Estimates, from a fitted model

# ML-estimated bandgap [eV]; ML-estimated high-frequency dielectric constant; ML-estimated formation energy [eV/atom]; ML-estimated thermal conductivity κ [W m⁻¹ K⁻¹]
CeB4BrO8 [Cc] = 3.03, 3.0, -2.7, 4.65
Ba₅.₇₆Mg₀.₂₄Fe₈S₁₅ = 0.22, 7.8, -1.4, 1.17
MnCu2WO6 = 1.81, 5.5, -1.6, 2.29
CsCeMgSe₃ = 2.52, 4.0, -1.9, 0.97
Zn₀.₉₆Mn₀.₀₄Te = 2.29, 7.4, -0.59, 7.2
BaBrCl = 6.85, 3.2, -2.8, 1.05
CsTiAgTe3 = 0.26, 10, -0.79, 0.377
YCuTeF = 1.90, 7.2, -2.1, 1.91
BaAsCuS₃ = 2.09, 6.1, -1.0, 0.83
Ba₃Pt₄Se₆S₂O₂₆ = 2.68, 3.6, -1.4, 1.99
Mg₀.₉₈₄₄Rb₀.₀₈₅₆Ga₁.₉₄O₄ = 5.26, 3.3, -2.5, 8.3
SrCrH2S5 = 1.58, 5.5, -0.8, 1.24
Cd₀.₉₄In₀.₀₆S = 2.46, 5.3, -0.77, 5.9
Ge0.19Ba0.81Se = 2.39, 5.8, -1.9, 0.87
Zn₀.₈₉Cd₀.₁₁Te = 2.18, 7.2, -0.59, 4.35
Al₂Zn₃Ge₀.₃Si₅.₇O₁₈ = 7.33, 2.5, -2.9, 4.72
Rb₂Mo₃SeO₁₃ = 3.04, 3.7, -1.8, 1.34
Cd₃As₁.₂₂P₀.₇₈ = 0.19, 15, -0.17, 1.64
Zn0.194Pt0.776S2 = 1.17, 13, -0.46, 12.1
Li₂BeSiS₄ = 4.42, 4.4, -1.3, 6.2
CrSeI = 1.08, 8, -0.65, 2.91
ZrSiTe₄ [Cmc2₁, no. 36] = 0.77, 11, -0.63, 1.15
Al0.5Bi1.5O3 = 3.05, 5.4, -1.8, 1.44
AlSrMg₂N₃ = 3.33, 4.6, -1.1, 3.48
Cu₀.₆Al₀.₉Se₂.₄ = 1.39, 7.2, -0.71, 2.06
Tl₂V₆MnO₁₈ = 1.47, 4.7, -2.2, 1.60
Na2Sr1.88Ba0.12Al2PO4F9 [P21/c] = 8.04, 2.1, -3.5, 1.46
Bi3Ge2PO11 = 3.67, 4.3, -1.8, 1.43
KCu₂HgS₃ = 1.31, 6.9, -0.57, 0.65
PdCl₃ = 1.57, 5.6, -0.55, 2.96
Sn₀.₁₂Hg₀.₈₈Se = 0.75, 11, -0.27, 0.491
SbTeBr = 1.35, 11, -0.33, 1.04